Values estimated by a neural network for possibly hypothetical materials

Q: What does ML-HSE give for the (0 0 1) face of Ag2B2P3Pd3S7 [#2] (from the bulk band edges)?
A: The ionisation energy is 6.14 eV.

Q: What does ML-r²SCAN+D3 give for a-Te-Ge-Se (37 at.% Ge and 24 at.% Se, balance Te) (remark: a learned potential made the glass)?
A: The E_form is -0.03 eV atom⁻¹.

Q: What does an ML model of a learned potential give for amorphous Si81Sc10Ti9 oxide?
A: The density is 2.31 g/cm3.

Task: estimate the ML-r²SCAN+rVV10 result for amorphous Hf70Ta30 oxide (remark: a learned potential made the glass).
Answer: density 9.02 g/cm3

Q: What does ML-r²SCAN give for ScIn2N3 [#62]?
A: The directionally averaged lattice thermal conductivity κl at room temperature for a monoisotopic composition (Peierls–Boltzmann equation, r2SCAN) is 22.9 W/(m K).

Task: estimate the ML-DD-RSH-CAM result for Y on S's site in Ag2BeSnS4 [Pc] (remark: further charges may be stable).
Answer: (−/0) charge transition level above the VBM 2.08 eV

Q: What does ML-r²SCAN give for the (1 0 -1) face of Zr8Ca2N [#12]?
A: The E_vac − EF is 3.08 eV.

Q: What does ML-r²SCAN+rVV10 with HSE06 band edges give for cubic InAs(110) grown on cubic BP(100)?
A: The valence band offset (film relative to the substrate) is 0.09 eV.

Task: estimate the ML-r²SCAN+rVV10 result for the (1 0 0) face of Ra3ZnTe4 [#62].
Answer: E_surf 0.46 J/m^2

Task: estimate the ML-r²SCAN result for Ca2V2Cd2O9 [#42].
Answer: B0 92 GPa

Q: What does ML-HSE give for the point defect In_Ga in La3GaO6 [#36] (remark: further charges may be stable)?
A: The (−/0) charge transition level above the VBM is 4.52 eV.

Q: What does ML-r²SCAN+rVV10 give for C24H18Br4Mn2N12 [P-1]?
A: The effective mass of holes is 12.5 m_0.

Q: What does ML-HSE give for the (110) surface of Cs4WS5 [P21] (from the bulk band edges)?
A: The ionisation energy is 4.02 eV.

Q: What does ML-r²SCAN with HSE06 band edges give for RhBi2 on diamond(110) (remark: this method failed a lab check)?
A: The n-type Schottky barrier is 4.07 eV.

Q: What does ML-r²SCAN+rVV10 give for the sodium–zirconium anti-site defect pair in Na2ZnZrSe4 [#8] (charge: 0)?
A: The formation energy of a pair of neighbouring anti-site defects is 0.80 eV.

Task: estimate the ML-r²SCAN with HSE06 band edges result for the point defect N_S in GeSiS4 [#82] (remark: further charges may be stable).
Answer: (−/0) charge transition level above the VBM 1.23 eV